Formula, Space group, Theory, Result
GdCu2Zn, Fm-3m, ML-r²SCAN, daylight through a 10 nm film 42 %
Al3SrY2, "P63/mmc, no. 194", ML-r²SCAN, elastic constant (C13) 31 GPa